Output of a DFT surrogate for known or invented materials (not simulated directly)

1. Ni2YGe2 in I4/mmm: ML-r²SCAN ΔE_f -0.7 eV/atom
2. Mo6RhGe in Pm-3, (110) surface: ML-r²SCAN work function 4.4 eV
3. Mo2TiHf3N8 in P2/m: ML-r²SCAN plasma energy ħω_p 2.1 eV
4. W7In in P4/mmm: ML-r²SCAN electron-phonon resistivity at 300 K 18 μΩ·cm